Surrogate-model predictions

estimated r2SCAN+rVV10 run on film of tetragonal Sr2ZnN2 (001) on tetragonal CaGeN2 (001) finished: separation work = 1.8 J/m2
estimated r2SCAN+rVV10 run on film of tetragonal NbP (001) on trigonal PtSe2 (0001) finished: separation work = 2.5 J/m2
estimated r2SCAN+rVV10 run on film of tetragonal TaAs (103) on orthorhombic VB (111) finished: separation work = 2.8 J/m2
estimated r2SCAN+rVV10 run on Fd-3m ScNi2(100) on P4132 Ta3Al2C(100) finished: separation work = 4.4 J/m2
estimated r2SCAN+rVV10 run on film of hexagonal Mg (0001) on orthorhombic GdScO3 (100) (remark: this method failed a lab check: work of separation) finished: separation work = 1.1 J/m2
estimated r2SCAN+rVV10 run on Pm-3m ZrRu(100) on Pm-3m PaIr3(100) finished: separation work = 5.7 J/m2
estimated r2SCAN+rVV10 run on film of cubic ScRh3 (111) on hexagonal MoN (11-20) finished: separation work = 4.4 J/m2
estimated r2SCAN+rVV10 run on film of rhombohedral KSmS2 (0001) on tetragonal YVO4 (100) finished: separation work = 0.3 J/m2
estimated r2SCAN+rVV10 run on film of orthorhombic Ir2Si (010) on orthorhombic LaGaO3 (100) (remark: this method failed a lab check: work of separation) finished: separation work = 1.9 J/m2
estimated r2SCAN+rVV10 run on P63/mmc RhTe(10-10) on P21/c LaTaO4(001) (remark: this method failed a lab check: work of separation) finished: separation work = 0.4 J/m2
estimated r2SCAN+rVV10 run on film of cubic Ag (110) on hexagonal YB2 (10-11) finished: separation work = 2 J/m2
estimated r2SCAN+rVV10 run on Rh(001) on V2C(111) (ζ-Fe2N structure) (remark: this method has passed no lab check, and failed one on pairs that react) finished: ideal work of separation (W_sep) = 5.1 J/m2
estimated r2SCAN+rVV10 run on Fm-3m Yb(100) on Immm RbO(011) (remark: this method failed a lab check: work of separation) finished: separation work = 0.4 J/m2
estimated r2SCAN+rVV10 run on Ir(111) on GeO2(110) (rutile structure) (remark: this method failed a lab check: a work of adhesion's change between two substrates) finished: ideal work of separation (W_sep) = 1.3 J/m2
estimated r2SCAN+rVV10 run on film of orthorhombic GdScO3 (100) on monoclinic Bi2In4S9 (001) finished: separation work = 1.1 J/m2
estimated r2SCAN+rVV10 run on film of cubic ZnSe (110) on rhombohedral RbDyS2 (0001) finished: separation work = 0.2 J/m2
estimated r2SCAN+rVV10 run on film of trigonal Ge2Sb2Te5 (0001) on cubic ZrO2 (110) finished: separation work = 0.5 J/m2
estimated r2SCAN+rVV10 run on Ru (0001)/Ta-terminated Ta2AlC (0001) (211 MAX type) interface (remark: this method has passed no lab check, and failed one on pairs that react) finished: ideal work of separation (W_sep) = 6 J/m2
estimated r2SCAN+rVV10 run on film of tetragonal WSi2 (110) on cubic Na (111) finished: separation work = 1.4 J/m2
estimated r2SCAN+rVV10 run on P42/mnm TaO2(101) on P42/mnm IrO2(100) finished: separation work = 3.4 J/m2
estimated r2SCAN+rVV10 run on film of hexagonal ZrTe (11-20) on orthorhombic BaZnOS (001) (remark: this method failed a lab check: work of separation) finished: separation work = 0.8 J/m2
estimated r2SCAN+rVV10 run on film of cubic TbNiSb (110) on tetragonal HfSiO4 (101) finished: separation work = 1.8 J/m2
estimated r2SCAN+rVV10 run on film of hexagonal MoS2 (0001) on cubic MgAl2O4 (111) finished: separation work = 0.8 J/m2
estimated r2SCAN+rVV10 run on RuAl (110)/Ta3N5 (011) (pseudobrookite type) interface (remark: this method failed its lab check) finished: ideal work of separation (W_sep) = 2 J/m2
estimated r2SCAN+rVV10 run on P63/mmc NbSe2(0001) on Fm-3m Li2Te(111) (remark: this method failed a lab check: work of separation) finished: separation work = 0.4 J/m2
estimated r2SCAN+rVV10 run on Pnma BaBr2(001) on Fddd RuGa2(001) finished: separation work = 0.8 J/m2
estimated r2SCAN+rVV10 run on film of cubic V3Sb (110) on cubic Cu (110) finished: separation work = 4.2 J/m2
estimated r2SCAN+rVV10 run on P312 SrGeTeO6(0001) on Pnma TlAgTe(001) finished: separation work = 1.1 J/m2
estimated r2SCAN+rVV10 run on film of orthorhombic CuSbS2 (001) on orthorhombic Ca3Ti2O7 (100) finished: separation work = 0.6 J/m2
estimated r2SCAN+rVV10 run on I4/mmm Pt2Si(112) on Fm-3m PrH2(111) finished: separation work = 2.4 J/m2
estimated r2SCAN+rVV10 run on film of hexagonal AuSn (10-10) on orthorhombic Cr3C2 (001) finished: separation work = 2.4 J/m2
estimated r2SCAN+rVV10 run on film of tetragonal Ti5Se4 (100) on cubic BaF2 (110) (remark: this method failed a lab check: work of separation) finished: separation work = 0.3 J/m2